Surrogate-model predictions

Task: estimate the estimated r2SCAN result for mobile interstitial Al, q = 0 in diamond.
Answer: migration barrier 1.93 eV

Task: estimate the ML-predicted r2SCAN result for vacancy-assisted Cu on Si sites (with V_Si) with charge +1 in Si (diamond-cubic).
Answer: kinetic barrier to long-range diffusion 1.08 eV